- AlNiGeSe$_{4}$ [No. 82]: ML-HSE06 hybrid DFT ion-clamped dielectric constant 7.54
- TiGe7O16 [Fmmm], As on Ge's site, in the growth that favours it most: ML-r²SCAN with HSE06 band edges (remark: further charges may be stable) defect formation energy at mid-gap -0.15 eV
- (Cs,Ac)O$_{x}$-inserted amorphous SiO$_{2}$/HfO$_{2}$ (inserted cations: 75% Cs, 25% Ac): ML-r2SCAN meta-GGA (remark: a learned potential made the glass; this method failed a lab check; the HfO2 is largely crystalline) shift in threshold voltage -1.855 V
- melt-quenched amorphous Al$_{0.56}$Mg$_{0.26}$Na$_{0.18}$O$_{1.19}$: ML-r2SCAN meta-GGA (remark: a learned potential made the glass) DC dielectric constant 8.2
- InCu$_{2}$Lu [No. 225], (111) face: ML-r2SCAN meta-GGA H adsorption energy (r2SCAN) -0.67 eV
- BiScO3/NaTa0.5Sb0.5O3 on SrTiO3(001): an ML model of a dielectric-dependent hybrid + SOC (remark: this method failed a lab check) conduction band step from BiScO$_{3}$ to NaTa$_{0.5}$Sb$_{0.5}$O$_{3}$ 0.32 eV
- K2Pd2In [Immm], neutral In vacancy, In-rich: ML-r²SCAN+rVV10 E$_{form}$ 1.78 eV
- melt-quenched amorphous LaSiTaO$_{x}$N$_{y}$ (La:Si:Ta = 48:46:6, O:N = 67:33): ML-r2SCAN meta-GGA (remark: a learned potential made the glass) formation energy -2.68 eV per atom
- PtAl(100)/SrMg$_{2}$Bi$_{2}$(0001) interface: ML-r²SCAN+rVV10 with HSE06 band edges (remark: this method failed a lab check) electron Schottky barrier 0.68 eV
- Rh$_{2}$Sn in contact with ZnO(0001): ML-r²SCAN with HSE06 band edges (remark: this method failed a lab check) electron Schottky barrier -0.04 eV
- CdPd$_{3}$La$_{2}$ [No. 62], (001) face: ML-r2SCAN meta-GGA surface energy γ 0.98 J/m²
- ZrPt2Ga2 [Pmmn]: ML-r2SCAN meta-GGA ħω_p 4.20 eV
- melt-quenched amorphous In$_{0.6}$Si$_{0.34}$Sn$_{0.06}$O$_{1.7}$: ML-r2SCAN meta-GGA (remark: a learned potential made the glass) DC dielectric constant 11.4
- melt-quenched amorphous Ta$_{0.53}$Te$_{0.35}$Al$_{0.12}$O$_{2.205}$: ML-r²SCAN+rVV10 (remark: a learned potential made the glass) ρ 6.38 g/cm³
- largely disordered Zn$_{3}$Nb/amorphous Al$_{2}$O$_{3}$ interface, with 2 O/nm² at the interface: ML-r2SCAN meta-GGA (remark: a learned potential made the glass; this method failed a lab check) Φ$_{m}$,eff 4.24 eV
- LuMgZrScN4 [P21]: ML-r2SCAN meta-GGA shear modulus G 145 GPa
- LaAgHf2N4 [P-31m]: ML-r2SCAN meta-GGA compression modulus 169 GPa
- RuGa$_{2}$(001) on an Y$_{2}$O$_{2}$S(0001) (P$\bar{3}$m1) substrate: ML-r²SCAN+rVV10 (remark: this method failed a lab check) interface separation energy 1.04 J/m²
- ordered In$_{0.5}$Al$_{0.5}$Sb [No. 122], Zr substitutional on In (Zr$_\text{In}$), at the allowed chemical potentials that minimize its formation energy: ML-r²SCAN+rVV10 with HSE06 band edges (remark: further charges may be stable) defect formation energy at mid-gap 2.14 eV
- InCaO$_{2}$Cl [No. 12]: ML-r²SCAN+U estimated E$_{gap}$ 3.40 eV
- In$_{0.8125}$Al$_{0.1875}$As$_{0.5625}$P$_{0.4375}$/InAlP (18.75% In) heterojunction on InP(001): ML-HSE06 + SOC (remark: this method failed a lab check) conduction band step from In$_{0.8125}$Al$_{0.1875}$As$_{0.5625}$P$_{0.4375}$ to In$_{0.1875}$Al$_{0.8125}$P 0.13 eV
- a-Fe$_{0.74}$Ta$_{0.2}$B$_{0.06}$: ML-r2SCAN meta-GGA (remark: a learned potential made the glass) ρ 10.26 g/cm³
- Tl$_{3}$RbTe$_{2}$O$_{3}$ [No. 12]: ML-r2SCAN meta-GGA effective mass of electrons 0.39 m_0
- film of amorphous Ge$_{2}$Sc$_{2}$O$_{7}$ on 4H-SiC: ML-r²SCAN with hybrid band edges (remark: a learned potential made the glass; this method failed a lab check) conduction band offset (Ge$_{2}$Sc$_{2}$O$_{7}$ relative to 4H-SiC) 0.47 eV
- melt-quenched amorphous Ga$_{0.1}$Te$_{0.14}$S$_{0.76}$: ML-r²SCAN+D3 (remark: a learned potential made the glass) formation energy -0.09 eV per atom
- RuMnCuO$_{6}$ [No. 163]: ML-r2SCAN meta-GGA compression modulus 163 GPa
- TaCrP$_{2}$W$_{2}$O$_{15}$ [No. 6], (010) face, from the bulk band edges: ML-r²SCAN+U E$_{vac}$ − E$_{VBM}$ 7.61 eV
- Mg9InBi2 [P4/mmm]: ML-r2SCAN meta-GGA estimated E$_{gap}$ 0.00 eV
- Sc2Mo4Zn3C3 [C2/c]: ML-r2SCAN meta-GGA formation energy -0.34 eV per atom
- ZnSr$_{2}$As$_{2}$ [No. 72]: ML-r²SCAN+rVV10 formation energy -1.16 eV per atom
- β-YF3-structured YF$_{3}$(010) with a Li(110) overlayer: ML-r²SCAN+rVV10 (remark: this method failed a lab check) work of interfacial separation per unit area 0.47 J/m²
- Ga$_{3}$Sb [No. 221]: ML-r2SCAN meta-GGA ħω_p 9.57 eV